Compound  Symmetry  Functional  Elastic constant (C11) [GPa]
BiN$_{10}$Ni$_{4}$  R3m  ML-DFT (r2SCAN)  188
Rb2SnF6  C2/m  ML-r²SCAN+U  44
Al4Fe2Ir3Ru3  P1  ML-DFT (r2SCAN)  403
Bi$_{3}$FO$_{4}$  C2/c  ML-DFT (r2SCAN)  60